Rough figures, taken from calculations and perturbed at random.

Applied to Ga0.375Al0.625N/Ga0.9375Al0.0625N, coherently strained to (0001)-oriented Al0.0625Ga0.9375N (remark: this method failed a lab check: barrier for holes), approximate HSE06 + spin-orbit coupling gives the valence band offset of Al0.625Ga0.375N with respect to Al0.0625Ga0.9375N as -0.4 eV.
The approximate r2SCAN+rVV10 with HSE06 band edges number for the valence band offset of GeI2 with respect to BiOI of monolayer BiOI stacked on monolayer GeI2 (remark: this method failed a lab check: barrier for holes) is about 0.39 eV.
Modelling the fluorine–vacancy complex (F_{O}–V_{O}) in ordered Hf0.5Zr0.5O2 (Pc, monoclinic, an ordered alloy) with approximate DFT-r2SCAN, one finds that the binding energy of the complex (positive means attraction) for F_{O}^{•} + V_{O}^{•} ⇌ (F_{O}–V_{O})^{••} is about -0.40 eV.
Here the binding energy of the complex (positive means attraction) for neutral pair from neutral constituents for the magnesium–vacancy complex (Mg_{Ti}–V_{Sr}) in tetragonal SrTiO3 (I4/mcm, tetragonal) (remark: sensitive to the host's soft mode; the perfect host can distort, which the reference lacks; the host may rearrange around Mg_Ti–v_Sr(0); the host may rearrange around Mg_Ti(0); the host may rearrange around v_Sr(0)) is given by approximate DFT-HSE06 as 0.5 eV.
At the approximate DFT-r2SCAN level, the conduction band offset of Si0.5Ge0.5 with respect to Si for the Si0.5Ge0.5-on-Si(001) heterojunction (remark: the alloy is an ordered stand-in) is 0.2 eV.
With approximate DFT-r2SCAN, the E_seg (relative to bulk GaN) for indium sitting on aluminum or gallium sites where the AlN layer meets the underlying GaN(0001) (2.85×10¹⁴ per cm²) is about -0.15 eV.
Modelling B_{i} migration in aluminum arsenide (AlAs) (F-43m, cubic, zinc-blende, charge state -1) with approximate DFT-HSE06, one finds that the three-dimensional migration energy is 0.52 eV.
